Surrogate-model predictions

compound; method; remark; W_sep [J/m²]
film of Hf2S(0001) [P63/mmc] on TlErS2(0001) [R-3m]; estimated r2SCAN+rVV10; this method failed a lab check: work of separation; 1.45